Estimated by a model fitted to DFT

Calculations on a defect pair of the lithium interstitial and the copper interstitial in baddeleyite-type HfO₂ with estimated HSE06 (remark: shallow levels aren't counted) yield a transition level above valence band (+4/+3) of 0.46 eV.